ML estimates for real and hypothetical materials (not simulated directly)

With ML-HSE06 + SOC, we obtain for AlAs0.6875P0.3125/In0.3125Al0.6875P on GaP(001) an estimated energy gap of In0.3125Al0.6875P of 1.9 eV.
With ML-HSE06 + SOC, we obtain for the junction between CdxMg1−xTe (x = 0.5) and InxAl1−xSb (x = 0.875), coherently strained to (001)-oriented In0.875Al0.125Sb an estimated energy gap of In0.875Al0.125Sb of 0.27 eV.
With ML-HSE06 + SOC, we obtain for the junction between Si1−xGex (x = 0.96875) and Si1−xGex (x = 0.0625), coherently strained to (001)-oriented In0.81Al0.19As an estimated energy gap of Si0.9375Ge0.0625 of 0.27 eV.
Calculations on the junction between InP and ZnTe, coherently strained to (001)-oriented GaP0.125Sb0.875 with ML-HSE06 + SOC yield an estimated energy gap of ZnTe of 2.0 eV.
Calculations on the junction between GaSb and In0.375Al0.5Ga0.125Sb, coherently strained to (001)-oriented GaSb with ML-HSE06 + SOC yield an estimated energy gap of In0.375Al0.5Ga0.125Sb of 1.0 eV.
Calculations on Al0.125Ga0.875As0.625Sb0.375/In0.6875Al0.3125As on InP(001) with ML-HSE06 + SOC yield an estimated energy gap of In0.6875Al0.3125As of 1.0 eV.
Calculations on the junction between HgxZn1−xTe (x = 0.4375) and CdSe1−xTex (x = 0.5), coherently strained to (001)-oriented ZnTe with ML-HSE06 + SOC yield an estimated energy gap of CdSe0.5Te0.5 of 1.1 eV.
Calculations on InAs0.5625P0.4375/GaAs0.1875Sb0.8125 on GaSb(001) with ML-HSE06 + SOC yield an estimated energy gap of GaAs0.1875Sb0.8125 of 0.40 eV.
Calculations on the junction between CdxMg1−xTe (x = 0.625) and InxGa1−xSb (x = 0.1875), coherently strained to (001)-oriented In0.4375Al0.5625As with ML-HSE06 + SOC yield an estimated energy gap of In0.1875Ga0.8125Sb of 0.48 eV.
Calculations on the junction between InxGa1−xAs (x = 0.375) and In0.6875Al0.3125As0.0625P0.9375, coherently strained to (001)-oriented GaP0.375Sb0.625 with ML-HSE06 + SOC yield an estimated energy gap of In0.6875Al0.3125As0.0625P0.9375 of 1.8 eV.
With ML-HSE06 + SOC, we obtain for the junction between InxGa1−xN (x = 0.125) and AlN, coherently strained to (10−10)-oriented GaN an estimated energy gap of AlN of 4.9 eV.
Calculations on the junction between InxGa1−xAs (x = 0.75) and In0.25Al0.6875Ga0.0625As, coherently strained to (001)-oriented InP with ML-HSE06 + SOC yield an estimated energy gap of In0.25Al0.6875Ga0.0625As of 1.7 eV.
Calculations on the junction between GaSb and CdSe, coherently strained to (001)-oriented GaSb with ML-HSE06 + SOC yield an estimated energy gap of CdSe of 1.3 eV.
With ML-HSE06 + SOC, we obtain for the junction between Si0.25Ge0.6875Sn0.0625 and Si1−xGex (x = 0.34375), coherently strained to (001)-oriented Si0.75Ge0.25 an estimated energy gap of Si0.65625Ge0.34375 of 1.0 eV.
Calculations on the junction between In0.875Al0.125P0.9375Sb0.0625 and GaAs, coherently strained to (001)-oriented AlAs0.55Sb0.45 with ML-HSE06 + SOC yield an estimated energy gap of GaAs of 0.63 eV.
Calculations on the junction between InSb and InxAl1−xSb (x = 0.1875), coherently strained to (001)-oriented In0.125Al0.875Sb with ML-HSE06 + SOC yield an estimated energy gap of In0.1875Al0.8125Sb of 1.5 eV.